orthorhombic ordered BaGe0.5Sn1.5 in Fmmm / ML-r²SCAN / ρ0λ along the best axis 18.5 ×10⁻¹⁶ Ω m²
Y4Ni3N8 in Amm2 / ML-r²SCAN+rVV10 / R at λ = 650 nm 39.1 %
Tb5Nd4SnTe8Se in I4/mmm / ML-r²SCAN+rVV10 / DOS(EF) 0.422 per eV per atom
Li8Ni9Ag4Au3 in P4/mmm / ML-r²SCAN / elastic constant C66 43.5 GPa
HfO2 (101) [P4_2/nmc]/ThOTe (001) [P4/nmm] interface / ML-r²SCAN+rVV10 / interface dipole potential step ΔV 0.38 eV
Ca3Y3Cu4Ru4Pt4 in P6/mmm / ML-r²SCAN / CIE 1976 lightness 80.3
Au (111) bonded to Hf-terminated SrHfO3 (101) (orthorhombic perovskite structure) / ML-r²SCAN+rVV10 (remark: this method failed a lab check) / contact angle (CA) 99 degrees
LaTeCl in Pnma / ML-r²SCAN+rVV10 and r²SCAN / electron polaron stabilization energy 31 meV
tetragonal Ga2TeSe4 in I4/m / ML-r²SCAN+rVV10 and r²SCAN / hole Fröhlich coupling constant 1.18
tetragonal ZrMnSc2N in P4/mmm / ML-r²SCAN / DOS(EF) 0.64 per eV per atom
trigonal Al2Mg5Ca7P6N4 in P3m1, calculated at 300 K / ML-r²SCAN / median τph (heat carriers) 6.3 ps
Ni2PdAs2 in P63/mmc / ML-r²SCAN / width of the hyperbolic region 0.000 eV